Estimated by a model fitted to DFT

{"formula": "R3̄m Bi₄Se₃(0001) deposited on P3̄m1 MgO₂H₂(0001)", "xc": "ML-predicted r2SCAN+rVV10", "remark": "this method failed a lab check: work of separation", "separation work [J/m²]": 0.25}
{"formula": "P21/c MoO2(010) on Fm-3m CoSi2(111)", "xc": "ML-predicted r2SCAN+rVV10", "separation work [J/m²]": 1.7}
{"formula": "P6̄m2 NbN(101̄0) deposited on Pm3̄m Pd₃Sn(111)", "xc": "ML-predicted r2SCAN+rVV10", "separation work [J/m²]": 1.61}
{"formula": "Ccce AuSn₄(110) deposited on P4₁32 Ta₃Al₂C(110)", "xc": "ML-predicted r2SCAN+rVV10", "separation work [J/m²]": 2.43}